Surrogate-model predictions

Fm-3m TbTe(100) on Pm-3n V3Sn(100) by surrogate r2SCAN+rVV10 → work of separation 1.6 J/m2